The numbers that follow are not calculations or measurements: all are machine-learned estimates of what the specified method would give. Some random noise has been added.

The ML-predicted DFT (r2SCAN) data give the interfacial dopant segregation energy for Te occupying one Si site at the junction of Ag and Si(110) (remark: an idealized interface) as -2.3 eV.
In this work, the segregation energy per dopant atom for PdGa on Si(110) with the As_Si substitutional defect at the interface (remark: an idealized interface) at the ML-predicted DFT (r2SCAN) level is about -0.95 eV.
For Bi occupying one Ge site at the junction of LaPt5 and Ge(111) (remark: an idealized interface), the dopant segregation energy expected from ML-predicted DFT (r2SCAN) is -1.4 eV.
ML-predicted DFT (r2SCAN) | substitutional Be at the interface between LaCu2 (relaxed from COD 1524225) and Si(001) (remark: an idealized interface) | segregation energy (negative when the best interface site is more stable than a site inside the semiconductor) | -1.8 eV
For the N_Ge substitutional defect at the interface between ZrGe2 and Ge(110) (remark: an idealized interface), we find the ML-predicted DFT (r2SCAN) segregation energy (energy change on moving the dopant from inside the semiconductor to its most stable interface site) to be -1.94 eV.
If you need the segregation energy for substitutional Al on the Si site in the interfacial region of amorphous Ta0.6Si0.4O2.3/Si(001) (remark: an idealized interface; a learned potential made the glass), ML-predicted DFT (r2SCAN) gives -1.1 eV.
The table lists the ML-predicted DFT (r2SCAN) minimum segregation energy (interface minus semiconductor interior, at the most favourable site) for the H interstitial at the interface of ZrMo2 (relaxed from COD 1522745) on Si(111) (remark: an idealized interface) as -2.11 eV.
Next is Al at a site normally held by Ge located at the Ge(111)/Bi (arsenic type) boundary (remark: an idealized interface), where ML-predicted DFT (r2SCAN) puts the best-site segregation energy at -0.27 eV.
Question: For Bi substituting for Si located at the Si(111)/Ni3Sb boundary (remark: an idealized interface), what is the segregation energy (minimum dopant energy over interface sites minus its energy within the semiconductor) in ML-predicted DFT (r2SCAN)? Answer: -0.7 eV.
Entry for a single Fe interstitial at the junction of AgZn and Si(111) (remark: an idealized interface): ML-predicted DFT (r2SCAN) minimum segregation energy (interface minus semiconductor interior, at the most favourable site) = -1.8 eV.
